Output of a DFT surrogate for real and hypothetical materials (not first-principles results):

monoclinic Sr3CaRh in C2/m
functional: ML-r2SCAN
estimated band gap: 0.00 eV

Sr2Pt4Al5 in C2
functional: ML-r2SCAN
estimated band gap: 0.00 eV

cubic V6NiAg in Pm-3
functional: ML-r2SCAN
estimated band gap: 0.00 eV

triclinic InGa4Sn in P-1
functional: ML-r2SCAN
estimated band gap: 0.00 eV

tetragonal Na3ZnCd2In3Te9 in I-42d
functional: ML-r2SCAN+rVV10
estimated band gap: 1.48 eV

orthorhombic CuPdS6 in C2221
functional: ML-r2SCAN
estimated band gap: 0.00 eV

orthorhombic RbAg47S24 in Amm2
functional: ML-r2SCANh
estimated band gap: 1.68 eV

orthorhombic Ba24Ca16Sn5Bi25 in Cmmm
functional: ML-r2SCAN+rVV10
estimated band gap: 0.00 eV